# ML estimates for possibly hypothetical materials

amorphous As92Mg8 oxynitride with 40% N; an ML model of a learned potential; mass density: 4.0 g cm⁻³
amorphous AlYON (27.1 at.% Al, 15.9 at.% Y, 41.6 at.% O and 15.4 at.% N); an ML model of a learned potential; mass density: 3.9 g cm⁻³
amorphous Ni–Sb–Se (50 at.% Ni, 6 at.% Sb and 44 at.% Se); an ML model of a learned potential; mass density: 4.6 g cm⁻³
amorphous Ge–Si–Se–S (30 at.% Ge, 10 at.% Si, 23 at.% Se and 37 at.% S); an ML model of a learned potential; mass density: 3.3 g cm⁻³
amorphous silicon lanthanum titanium oxide (La/(Si+La+Ti) = 0.33, Ti/(Si+La+Ti) = 0.05); an ML model of a learned potential; mass density: 3.7 g cm⁻³
amorphous As91Sc9 oxide; an ML model of a learned potential; mass density: 3.5 g cm⁻³
amorphous ScAlON (26.2 at.% Sc, 18.2 at.% Al, 33.3 at.% O and 22.2 at.% N); an ML model of a learned potential; mass density: 3.6 g cm⁻³
amorphous Sb14Te49S37; an ML model of a learned potential; mass density: 4.8 g cm⁻³